# Values estimated by a neural network for possibly hypothetical materials (not simulated directly)

Calculations on monolayer MoSi2N4 on TiC(100) with ML-r2SCAN+rVV10 with HSE06 band edges (remark: this method failed a lab check) yield an electron injection barrier of 0.77 eV.